Machine-learning estimates for materials that may not exist

Crystal	Space group	Functional	γ_surf [J/m^2]
(001)-oriented Ba3Au2Ge4 surface	C2/m	ML-DFT (r2SCAN)	0.65
(110)-oriented Rh2TaNi surface	I4/mmm	ML-DFT (r2SCAN)	2.76